Predictions of a model fitted to DFT for real and hypothetical materials:

When amorphous 33.3Ga₂O₃–54.7ZnO–12HfO₂ (mol%) is calculated with ML-r2SCAN+rVV10 (remark: a learned potential made the glass), the ΔE_f is -2.05 eV per atom.
When amorphous 45.6HfO₂–18.4Ta₂O₅–27.8ZrO₂–8.2Lu₂O₃ (mol%) is calculated with ML-r2SCAN+rVV10 (remark: a learned potential made the glass), the ΔE_f is -3.52 eV per atom.
When amorphous S oxynitride with 43% N is calculated with ML-r2SCAN+rVV10 (remark: a learned potential made the glass), the ΔE_f is -0.96 eV per atom.
We ran ML-r2SCAN+rVV10 on amorphous Rh₄₀Ge₄₈Te₁₂ (remark: a learned potential made the glass) and found that its ΔE_f is -0.25 eV per atom.
We ran ML-r2SCAN+rVV10 on amorphous As₄₃Sb₁₄In₈Te₃₅ (remark: a learned potential made the glass) and found that its ΔE_f is 0.03 eV per atom.
When amorphous Ga71Si16Ta13 oxide is calculated with ML-r2SCAN+rVV10 (remark: a learned potential made the glass), the ΔE_f is -2.32 eV per atom.
We ran ML-r2SCAN+rVV10 on amorphous Ta70B26Ga4 oxide (remark: a learned potential made the glass) and found that its ΔE_f is -2.86 eV per atom.
We ran ML-r2SCAN+rVV10 on amorphous Fe57Ge33Sc10 oxide (remark: a learned potential made the glass) and found that its ΔE_f is -2.13 eV per atom.
When amorphous 67Al₂O₃–16.5Bi₂O₃–16.5TiO₂ (mol%) is calculated with ML-r2SCAN+rVV10 (remark: a learned potential made the glass), the ΔE_f is -2.90 eV per atom.
We ran ML-r2SCAN+rVV10 on amorphous C₈₇Th₁₀Si₃ (mass density 1.977 g cm⁻³) (remark: a learned potential made the glass) and found that its ΔE_f is 0.31 eV per atom.
When amorphous Ti63As27Hf10 oxide is calculated with ML-r2SCAN+rVV10 (remark: a learned potential made the glass), the ΔE_f is -2.85 eV per atom.
When amorphous Al60Co30Ta10 oxynitride with 47% N is calculated with ML-r2SCAN+rVV10 (remark: a learned potential made the glass), the ΔE_f is -1.96 eV per atom.
When Hf₆₉Co₁₆Zr₁₅ glass is calculated with ML-r2SCAN (remark: a learned potential made the glass), the ΔE_f is -0.01 eV per atom.
When amorphous Sc66Co34 oxide is calculated with ML-r2SCAN+rVV10 (remark: a learned potential made the glass), the ΔE_f is -3.17 eV per atom.
We ran ML-r2SCAN+rVV10 on amorphous Fe72B28 at 3.440 g/cm³ (remark: a learned potential made the glass) and found that its ΔE_f is 0.35 eV per atom.
When Ni₃₆Cr₄₂P₂₂ glass is calculated with ML-r2SCAN (remark: a learned potential made the glass), the ΔE_f is -0.15 eV per atom.